Estimates, from a fitted model

# ML-estimated band gap [electron-volts]; ML-estimated thermal conductivity [W/m·K]; ML-estimated point of fusion [K]; ML-estimated bulk modulus [GPa]
HgS5SrYb2, 2.16 1.15 1577 63
Sr2ZnI2O2, 4.12 1.49 1239 34.1
Na1.96Cs0.04S, 2.53 4.92 1376 30.2
Gd2LiP2Rb3Se10, 2.26 0.70 1060 21.7
CdGa2P6SnSr3, 1.28 1.36 1347 57
Rb2B2S5, 3.23 1.31 702 14.6
MgNO5Ta, 3.55 2.41 1344 91
In4NaNdS8, 1.99 1.20 1307 62
Y0.4Al0.6N, 4.01 5.8 2185 153
W0.94V0.06S2 (P63/mmc, hexagonal), 1.94 67 1632 58
K2NaBiCl6, 3.21 0.59 786 18.6
Mo0.92W0.08O2 (P21/c, monoclinic), 0.95 12.4 1839 234
In0.97Nd0.03BO3 (R-3c, rhombohedral), 4.69 12.3 1883 159
Bi2Te0.7S2.3, 0.42 0.79 991 38.6
P0.4As1.6Au, 0.75 4.49 911 87
Cu2ZnSn0.84Si0.16Se4, 1.12 2.77 1139 63